Machine-learning estimates, not calculations

At the ML-predicted r²SCAN+rVV10 level, the NbIr(100)/W₅Si₃(110) interface shows a separation work of 5.03 J/m2.
According to ML-predicted r²SCAN+rVV10, P4/mmm TiAl(101) on I-4 Ti3Ge(101) has a separation work of 3.48 J/m2.
According to ML-predicted r²SCAN+rVV10, the Cu(111)–BiOCl(001) (matlockite type) interface (remark: this method failed a lab check: a work of adhesion's change between two substrates) has an ideal work of separation (W_sep) of 0.44 J/m2.
At the ML-predicted r²SCAN+rVV10 level, the LaLuO₃(100)/Ba₃MgNb₂O₉(112̄0) interface shows a separation work of 2.13 J/m2.
At the ML-predicted r²SCAN+rVV10 level, the Ti₉Se₂(100)/Al(110) interface shows a separation work of 3.37 J/m2.
At the ML-predicted r²SCAN+rVV10 level, the HoRh(111)/Ru(0001) interface shows a separation work of 3.77 J/m2.
At the ML-predicted r²SCAN+rVV10 level, Pm-3m LaPd3(100) on Im-3m Ta(110) shows a separation work of 4.66 J/m2.
According to ML-predicted r²SCAN+rVV10, the TaIrTe₄(001)/Pd(111) interface has a separation work of 1.75 J/m2.
According to ML-predicted r²SCAN+rVV10, the TiAl₃(001)/Th(100) interface has a separation work of 2.58 J/m2.
According to ML-predicted r²SCAN+rVV10, the UO₃(100)/BaSrTi₂O₆(110) [perovskite (100)] interface has a separation work of 1.16 J/m2.
According to ML-predicted r²SCAN+rVV10, the Ti₅Si₃(0001)/Ni₃Si(111) interface has a separation work of 3.77 J/m2.
According to ML-predicted r²SCAN+rVV10, the CoSi(100)/AuBr(001) interface (remark: this method failed a lab check: work of separation) has a separation work of 0.68 J/m2.